Al₆In₂SiSn₃Te₄ (P2₁/m) was studied in ML-r2SCAN+rVV10, where its electron mass (along c) equals 0.8 m_e.

Within ML-DFT-r2SCAN, a neutral missing oxygen atom in BiMg₂O₆V (Cmcm) (O-rich limit) is found to have a unrelaxed formation energy of 5.1 eV.

Dy31SbO48 (R3) was studied in ML-DFT-r2SCAN, where its mean phonon frequency equals 299 cm-1.

Within ML-DFT-r2SCAN, CeNiAs (P-6m2) is found to have a mean sound speed of 2.9 km/s.